Throughout this document, values are a machine-learned model's estimates of what the named functional would produce, not calculations or measurements. Some random noise has been added.

Modelling the Na interstitial at an interface site in the amorphous Sc0.9Hf0.1O1.55/Si(001) stack (remark: an idealized interface; a learned potential made the glass) with estimated r2SCAN, one finds that the segregation energy (final minus initial energy as the dopant leaves the semiconductor interior for the best interface site) is about -2.8 eV.
The interfacial dopant segregation energy obtained with estimated r2SCAN for one Sb atom in place of a host Si atom at the buried interface of Ag3Sn-covered Si(001) (remark: an idealized interface) is -1.3 eV.
The entry for Zr at an interstitial site at the boundary between Ge(001) and a film of CoSi (remark: an idealized interface) records the estimated r2SCAN dopant segregation energy (positive if the dopant prefers the semiconductor interior to every interface site) as -3.5 eV.
The best-site segregation energy for an interstitial Cr atom sitting between the amorphous Al2Ti2O7 film and the Si(001) surface (remark: an idealized interface; a learned potential made the glass), according to estimated r2SCAN, is about 0.3 eV.
The estimated r2SCAN segregation energy for the Gd3Si5 (AlB2 type with ordered vacancies)/Si(110) heterointerface hosting a single Ag interstitial (remark: an idealized interface) is -2.12 eV.
Within the estimated r2SCAN approximation, the interface segregation energy (referenced to the dopant inside the semiconductor, negative if the best interface site attracts it) for an interstitial C atom where Zn (hcp) meets Ge(001) (remark: an idealized interface) takes the value -2.46 eV.
Applied to Zn at a site normally held by Si at the junction of Mo3Ge and SiGe(110) (remark: an idealized interface), estimated r2SCAN gives the dopant segregation energy (positive if the dopant prefers the semiconductor interior to every interface site) as -1.22 eV.
Note that the estimated r2SCAN interfacial segregation energy (energy at the preferred interface site, taking the semiconductor interior as zero) for a single B interstitial at the boundary between Ge(110) and a film of Gd3Si5 (AlB2 type with ordered vacancies) (remark: an idealized interface) is -3.51 eV.
This section concerns Zn on the Si sublattice at the VN/Si(111) interface (remark: an idealized interface), whose segregation energy per dopant atom in estimated r2SCAN is about -0.97 eV.
The estimated r2SCAN prediction for the interface segregation energy of N substituting for Si at the interface of Pt7Cu on Si(110) (remark: an idealized interface) is -3.0 eV.
Question: For Sn occupying one Ge site located at the Ge(001)/ZrSi boundary (remark: an idealized interface), what is the interfacial segregation energy (energy at the preferred interface site, taking the semiconductor interior as zero) in estimated r2SCAN? Answer: about -0.5 eV.
